ML-r2SCAN with HSE06 band edges predicts that Ag on Cd's site in CdSiAs2 [I-42d] (in the growth that favours it most) (remark: further charges may be stable) has a defect formation energy E^f for a mid-gap Fermi level of 0.20 eV. an ML model of the study of adsorption in HSE06+D4 (starting from r2SCAN+rVV10's structures) gives the Ga₁₀Ag₁₃Au₁₃(001) surface [C2/m] a HSE06-D4 adsorption energy of HCOO of -1.05 eV.